Surrogate-model predictions

formula & method & remark & result \\
\hline
Pm-3m K3OI(100) on F-43m ZnS(110) & estimated r2SCAN+rVV10 & - & work of separation per unit area 0.96 J/m2 \\
NbN(101̄0) [P6̄m2] on a MnPt(110) [P4/mmm] substrate & estimated r2SCAN+rVV10 & - & work of separation per unit area 2.47 J/m2 \\
KCuO₂(010) [Cmcm] on a BAs(111)A [F4̄3m] substrate & estimated r2SCAN+rVV10 & - & work of separation per unit area 0.24 J/m2 \\
AgMg(110) in contact with RuB₂(110) (ruthenium diboride structure) & estimated r2SCAN+rVV10 & this method has passed no lab check, and failed one on pairs that react & interface separation energy 2.75 J/m2 \\
P63/mmc Ru(0001) on P63/mmc Nb2AlC(10-10) & estimated r2SCAN+rVV10 & - & work of separation per unit area 3.11 J/m2 \\
Co₂MnGe(110) [Fm3̄m] on a GdScO₃(001) [Pnma] substrate & estimated r2SCAN+rVV10 & this method failed a lab check: work of separation & work of separation per unit area 2.1 J/m2 \\
Lu(101̄0) [P6₃/mmc] on a PaAs(100) [Fm3̄m] substrate & estimated r2SCAN+rVV10 & - & work of separation per unit area 2.36 J/m2 \\
P-3m1 Co2AlSi2(01-11) on Im-3m Fe(100) & estimated r2SCAN+rVV10 & - & work of separation per unit area 3.81 J/m2 \\
HfMo₂(100) [Fd3̄m] on a ZrRh₃(100) [Pm3̄m] substrate & estimated r2SCAN+rVV10 & - & work of separation per unit area 5.56 J/m2 \\
SrGeTeO₆(112̄0) [P312] on an InGaP₂(001) [P4̄m2] [zincblende (100)] substrate & estimated r2SCAN+rVV10 & - & work of separation per unit area 1.25 J/m2 \\
NiSb(101̄0) [P6₃/mmc] on a BN(0001) [P6₃/mmc] substrate & estimated r2SCAN+rVV10 & this method failed a lab check: work of separation & work of separation per unit area 0.32 J/m2 \\
ZrB₂(0001) [P6/mmm] on an Ir(110) [Fm3̄m] substrate & estimated r2SCAN+rVV10 & - & work of separation per unit area 6.51 J/m2 \\
TiCoSb(110) [F4̄3m] on a Ca₂AsI(101̄4) [R3̄m] substrate & estimated r2SCAN+rVV10 & - & work of separation per unit area 0.95 J/m2 \\
PrSF(001) [P4/nmm] on a Cu₂ZnGeSe₄(001) [I4̄2m] substrate & estimated r2SCAN+rVV10 & - & work of separation per unit area 0.85 J/m2 \\
YSe(100) [Fm3̄m] on a HfSe₃(001) [P2₁/m] substrate & estimated r2SCAN+rVV10 & this method failed a lab check: work of separation & work of separation per unit area 1.47 J/m2 \\
AgAlS₂(103) [I4̄2d] on a SiSe₂(100) [Ibam] substrate & estimated r2SCAN+rVV10 & - & work of separation per unit area 0.27 J/m2 \\